Approximate values from a learned model

According to ML-r2SCAN meta-GGA, a Hf2Cu contact to InGaP2(001) has an interfacial energy of -0.68 J/m^2.
According to ML-HSE06 hybrid DFT, Ca2GeP2 in No. 36 has an optical dielectric constant of 9.7.
At the ML-r²SCAN with hybrid band edges level, the amorphous Dy0.8Ba0.2O1.4/4H-SiC interface (remark: a learned potential made the glass; this method failed a lab check; 4f levels left out) shows a conduction band discontinuity (barrier for electrons) of -0.28 eV.
According to ML-r²SCAN with hybrid band edges, amorphous Ta0.7Ga0.3O2.2 on monolayer MoS2 (remark: a learned potential made the glass; this method failed a lab check) has a conduction band discontinuity (barrier for electrons) of 1.32 eV.